cubic copper niobium sulfide [#215], substitutional Mn impurity at the Nb site, at the defect's most favorable μ limit / ML-r2SCAN with HSE06 band edges (remark: further charges may be stable) / formation energy with Fermi level in mid gap: 0.20 eV
Ba4MgSi2N6 [Fddd], Li on Mg's site, in the growth that favours it most / ML-r2SCAN with HSE06 band edges (remark: further charges may be stable) / formation energy with Fermi level in mid gap: 0.71 eV
tetragonal silicon disulfide [#122], substitutional Rh impurity at the Si site / an ML model of the study of a defect (r2SCAN, against HSE06's band edges, with one trapped carrier's self-interaction removed) (remark: further charges may be stable) / defect's formation energy in mid-gap, under the growth that favours it: 2.17 eV
tetragonal tin dioxide [#136], B at an interstitial site / an ML model of the study of a defect (r2SCAN, against HSE06's band edges) (remark: further charges may be stable) / defect's formation energy in mid-gap, under the growth that favours it: -1.06 eV
Cu2InAlSeS3 [P1], Ge on Se's site / an ML model of the study of a defect (r2SCAN, against HSE06's band edges) (remark: further charges may be stable) / defect's formation energy in mid-gap, under the growth that favours it: 2.02 eV
6H-Ba<sub>4</sub>Ta<sub>2</sub>O<sub>9</sub> [#176], substitutional N impurity at the O site, at the defect's most favorable μ limit / ML-r2SCAN with HSE06 band edges (remark: further charges may be stable) / formation energy with Fermi level in mid gap: 1.40 eV
monoclinic yttrium tantalate [#15], Ru at an interstitial site / an ML model of the study of a defect (r2SCAN, against HSE06's band edges) (remark: further charges may be stable) / defect's formation energy in mid-gap, under the growth that favours it: 3.42 eV
orthorhombic Hf1 S5 Sn1 Sr1 [#19], substitutional N impurity at the S site, at the defect's most favorable μ limit / ML-r2SCAN+rVV10 with HSE06 band edges (remark: further charges may be stable) / formation energy with Fermi level in mid gap: 2.51 eV
AgIn2AsSe2 [I-4m2], interstitial H, in the growth that favours it most / ML-r2SCAN with HSE06 band edges (remark: further charges may be stable) / formation energy with Fermi level in mid gap: 1.07 eV
triclinic barium digermanate [#2], substitutional La impurity at the Ba site, at the defect's most favorable μ limit / ML-r2SCAN with HSE06 band edges (remark: further charges may be stable) / formation energy with Fermi level in mid gap: -0.58 eV
monoclinic hafnium molybdate [#15], substitutional La impurity at the O site, at the defect's most favorable μ limit / ML-r2SCAN with HSE06 band edges (remark: further charges may be stable) / formation energy with Fermi level in mid gap: 2.31 eV
orthorhombic Ba1 Ge11 N2 O24 Sn3 [#16], Ba-on-N antisite, at the defect's most favorable μ limit / ML-r2SCAN with HSE06 band edges (remark: further charges may be stable) / formation energy with Fermi level in mid gap: 3.09 eV
monoclinic Br2 Se1 Sn2 [#9], H at an interstitial site / an ML model of the study of a defect (r2SCAN+rVV10, against HSE06's band edges) (remark: further charges may be stable) / defect's formation energy in mid-gap, under the growth that favours it: 1.37 eV
tetragonal Li2 S4 Si1 Zn1 [#121], Li vacancy, at the defect's most favorable μ limit / ML-r2SCAN with HSE06 band edges (remark: further charges may be stable) / formation energy with Fermi level in mid gap: 0.08 eV
monoclinic Al2 As4 Ca3 [#15], substitutional Na impurity at the Ca site, at the defect's most favorable μ limit / ML-r2SCAN with HSE06 band edges (remark: further charges may be stable) / formation energy with Fermi level in mid gap: -0.36 eV
La10W3O24 [C2], La vacancy, in the growth that favours it most / ML-r2SCAN with HSE06 band edges (remark: further charges may be stable) / formation energy with Fermi level in mid gap: 2.41 eV
orthorhombic Mo2 Se6 W1 [#63], Se-on-W antisite, at the defect's most favorable μ limit / ML-r2SCAN with HSE06 band edges (remark: further charges may be stable) / formation energy with Fermi level in mid gap: 2.76 eV
tetragonal chalcocite (copper(I) sulfide), substitutional Te impurity at the S site, at the defect's most favorable μ limit / ML-r2SCAN with HSE06 band edges (remark: further charges may be stable) / formation energy with Fermi level in mid gap: 0.47 eV
monoclinic Ba1 Cu4 Sr1 Te4 [#11], H at an interstitial site / an ML model of the study of a defect (r2SCAN, against HSE06's band edges) (remark: further charges may be stable) / defect's formation energy in mid-gap, under the growth that favours it: 1.32 eV
rhombohedral Bi2 Cd1 O6 Pb1 [#146], Cd vacancy, at the defect's most favorable μ limit / ML-r2SCAN with HSE06 band edges (remark: further charges may be stable) / formation energy with Fermi level in mid gap: 0.93 eV
monoclinic Ag2 S4 Si1 Zn1 [#7], substitutional Ce impurity at the Zn site, at the defect's most favorable μ limit / ML-r2SCAN with HSE06 band edges (remark: further charges may be stable) / formation energy with Fermi level in mid gap: 1.67 eV
rhombohedral Br1 Ca2 Cl3 [#166], substitutional Pm impurity at the Ca site, at the defect's most favorable μ limit / ML-r2SCAN+rVV10 with HSE06 band edges (remark: further charges may be stable) / formation energy with Fermi level in mid gap: -0.87 eV
ZnAlAsSe [R3m], Dy on Zn's site, in the growth that favours it most / ML-r2SCAN with HSE06 band edges (remark: further charges may be stable) / formation energy with Fermi level in mid gap: 1.72 eV
monoclinic Bi2 Ge2 S7 [#12], Bi-on-Ge antisite, at the defect's most favorable μ limit / ML-r2SCAN with HSE06 band edges (remark: further charges may be stable) / formation energy with Fermi level in mid gap: 0.75 eV